{"formula": "W0.71Fe0.15La0.14 amorphous alloy", "xc": "ML-r2SCAN", "remark": "a learned potential made the glass", "density ρ [g cm⁻³]": 14.4}
{"formula": "TlGeCl3", "sg": "P212121", "xc": "ML-HSE06", "predicted VBM–CBM gap [eV]": 4.0}
{"formula": "InAs/GaP interface grown on GaAs(110)", "xc": "ML-HSE06 + SOC", "remark": "this method failed a lab check", "valence band offset of InAs with respect to GaP [eV]": 0.8}
{"formula": "Ti16Ga2AgSn2Os", "sg": "Amm2, No. 38", "xc": "ML-r²SCAN+rVV10", "bulk modulus [GPa]": 129}
{"formula": "Bi8O13", "sg": "P1, No. 1", "xc": "ML-r2SCAN", "electronic contribution to the dielectric constant from r2SCAN": 5.8}
{"formula": "stack with a mixed oxide of dysprosium (50%) and tin (50%) between amorphous SiO2 and amorphous HfO2", "xc": "ML-r2SCAN", "remark": "a learned potential made the glass; this method failed a lab check; the HfO2 is largely crystalline", "ΔV_T [V]": -0.20}
{"formula": "Cu2MoO5", "sg": "C2/m, No. 12", "xc": "ML-HSE06", "remark": "without LO-TO splitting", "highest optical phonon frequency at Γ [cm-1]": 972}
{"formula": "NaMn3YO8", "sg": "P21, No. 4", "xc": "ML-HSE06", "E_f [eV/atom]": -2.1}
{"formula": "Ag (111)/W-terminated CuAl2-type W2B (001)", "xc": "ML-r²SCAN+rVV10", "remark": "this method failed a lab check", "interfacial work of separation [J/m^2]": 3.2}
{"formula": "a-Ti0.56Zr0.32Nb0.12O2.06", "xc": "ML-r²SCAN+rVV10", "remark": "a learned potential made the glass", "density ρ [g cm⁻³]": 4.6}
{"formula": "Zr2InAs", "sg": "P63/mmc, No. 194", "case": "(20-21) slab", "xc": "ML-r2SCAN", "adsorption energy E_ads of H at the r2SCAN level [eV]": -0.9}
{"formula": "Sm2(CN2)3", "sg": "C2/m, No. 12", "case": "C self-interstitial (C_{i})", "xc": "ML-r²SCAN with HSE06 band edges", "remark": "further charges may be stable; 4f levels left out", "(+1/0) level relative to the valence band maximum [eV]": 1.9}